| Crystal | Symmetry | Case | Functional | Remark | Result |
|---|---|---|---|---|---|
| Hf1 Mo3 Se2 Te6 | P3m1, no. 156 | - | ML-r2SCAN+rVV10 | - | average electron effective mass 0.75 m₀ |
| Bi2 O6 S1 | C2/c, no. 15 | interstitial Cl atom | an ML model of the study of a defect (r2SCAN, against HSE06's band edges) | further charges may be stable | E_f(defect) at E_F = (E_V + E_C)/2 for the most favorable chemical potentials 3.57 eV |
| amorphous niobium barium titanium oxide (Ba/(Nb+Ba+Ti) = 0.27, Ti/(Nb+Ba+Ti) = 0.23) | - | - | ML-r2SCAN+rVV10 | a learned potential made the glass | mass density 4.67 g/cm3 |
| a-AlBLaBiON (14.3 at.% Al, 11.6 at.% B, 9.4 at.% La, 9.4 at.% Bi, 32.7 at.% O and 22.7 at.% N) | - | - | ML-r2SCAN meta-GGA | a learned potential made the glass | static dielectric constant 16.0 |